tantalum-silicon-selenium glass (45 at.% Ta, 10 at.% Si and 45 at.% Se)
functional: ML-r2SCAN+rVV10
remark: a learned potential made the glass
Young's modulus: 74 GPa

amorphous Ta11In9As3S77
functional: ML-r2SCAN+rVV10
remark: a learned potential made the glass
Young's modulus: 21.4 GPa

amorphous Al52Si32B16 oxynitride with 28% N
functional: ML-r2SCAN+rVV10
remark: a learned potential made the glass
Young's modulus: 139 GPa

IGTO glass (In:Sn:Ga = 65:30:5)
functional: ML-r2SCAN+rVV10
remark: a learned potential made the glass
Young's modulus: 114 GPa

amorphous Hf87In8Al5 oxynitride with 50% N
functional: ML-r2SCAN+rVV10
remark: a learned potential made the glass
Young's modulus: 161 GPa

La15.4Al12.9W6.5Si5.7O32.2N27.4 glass
functional: ML-r2SCAN+rVV10
remark: a learned potential made the glass
Young's modulus: 102 GPa

amorphous Al71Ag17Na12 oxide
functional: ML-r2SCAN+rVV10
remark: a learned potential made the glass
Young's modulus: 113 GPa

arsenic-antimony-selenium glass (43 at.% As, 20 at.% Sb and 37 at.% Se)
functional: ML-r2SCAN+rVV10
remark: a learned potential made the glass
Young's modulus: 20.5 GPa

Al-Hf-Zr-O glass (cation ratio Al:Hf:Zr = 58:31:11)
functional: ML-r2SCAN+rVV10
remark: a learned potential made the glass
Young's modulus: 153 GPa

non-crystalline Ti3B
functional: ML-DFT-r2SCAN
remark: a learned potential made the glass; the modulus is about 15% above a fully relaxed glass's
Young's modulus: 136 GPa

germanium-tellurium-selenium glass (36 at.% Ge, 38 at.% Te and 26 at.% Se)
functional: ML-r2SCAN+rVV10
remark: a learned potential made the glass
Young's modulus: 21.2 GPa

amorphous Te62Ge30H8 at 2.246 g/cm³
functional: ML-r2SCAN+rVV10
remark: a learned potential made the glass
Young's modulus: 29.0 GPa

Ta-Ti-W-O glass (cation ratio Ta:Ti:W = 66:27:7)
functional: ML-r2SCAN+rVV10
remark: a learned potential made the glass
Young's modulus: 90 GPa

antimony-tellurium-sulfur glass (20 at.% Sb, 51 at.% Te and 29 at.% S)
functional: ML-r2SCAN+rVV10
remark: a learned potential made the glass
Young's modulus: 19.9 GPa

amorphous B69S31 oxide
functional: ML-r2SCAN+rVV10
remark: a learned potential made the glass
Young's modulus: 39.1 GPa

Zn-Sn-Si-O glass (cation ratio Zn:Sn:Si = 63:25:12)
functional: ML-r2SCAN+rVV10
remark: a learned potential made the glass
Young's modulus: 102 GPa

Si30.1Zr5.7O49.4N14.8 glass
functional: ML-r2SCAN+rVV10
remark: a learned potential made the glass
Young's modulus: 101 GPa

Hf31.7Zr3.8Al2.3O38N24.3 glass
functional: ML-r2SCAN+rVV10
remark: a learned potential made the glass
Young's modulus: 164 GPa

IGTO glass (In:Ga:Sn = 49:44:7)
functional: ML-r2SCAN+rVV10
remark: a learned potential made the glass
Young's modulus: 114 GPa

hafnium-cobalt-boron-nitrogen glass (14 at.% Hf, 8 at.% Co, 7 at.% B and 71 at.% N)
functional: ML-DFT-r2SCAN
remark: a learned potential made the glass; the modulus is about 15% above a fully relaxed glass's
Young's modulus: 98 GPa

amorphous Mg68Zr32 oxide
functional: ML-r2SCAN+rVV10
remark: a learned potential made the glass
Young's modulus: 131 GPa

non-crystalline cobalt-iron-boron (83 at.% Co, 15 at.% Fe and 2 at.% B)
functional: ML-DFT-r2SCAN
remark: a learned potential made the glass; the modulus is about 15% above a fully relaxed glass's
Young's modulus: 157 GPa

Hf-Si-Zr-Al-O glass (cation ratio Hf:Si:Zr:Al = 53:38:5:4)
functional: ML-r2SCAN+rVV10
remark: a learned potential made the glass
Young's modulus: 106 GPa

amorphous Co57Ta26B17 oxide
functional: ML-r2SCAN+rVV10
remark: a learned potential made the glass
Young's modulus: 87 GPa

non-crystalline tantalum-nickel-tungsten-boron (27 at.% Ta, 24 at.% Ni, 15 at.% W and 34 at.% B)
functional: ML-DFT-r2SCAN
remark: a learned potential made the glass; the modulus is about 15% above a fully relaxed glass's
Young's modulus: 244 GPa

Zr-Nb-Si-Ti-O glass (cation ratio Zr:Nb:Si:Ti = 48:20:17:15)
functional: ML-r2SCAN+rVV10
remark: a learned potential made the glass
Young's modulus: 107 GPa

In-Si-Ca-O glass (cation ratio In:Si:Ca = 75:16:9)
functional: ML-r2SCAN+rVV10
remark: a learned potential made the glass
Young's modulus: 97 GPa

SiC0.37 glass (ρ = 2.224 g/cm³)
functional: ML-r2SCAN+rVV10
remark: a learned potential made the glass
Young's modulus: 124 GPa

amorphous Zr63Sr14Al13Ti10 oxide
functional: ML-r2SCAN+rVV10
remark: a learned potential made the glass
Young's modulus: 119 GPa

amorphous Ge9Sb8Se83
functional: ML-r2SCAN+rVV10
remark: a learned potential made the glass
Young's modulus: 13.6 GPa

Si/Ge-doped Ga2O3 glass (9 cation % Si and 6 cation % Ge)
functional: ML-r2SCAN+rVV10
remark: a learned potential made the glass
Young's modulus: 106 GPa

La-Ta-Ti-Bi-O glass (cation ratio La:Ta:Ti:Bi = 38:24:21:17)
functional: ML-r2SCAN+rVV10
remark: a learned potential made the glass
Young's modulus: 82 GPa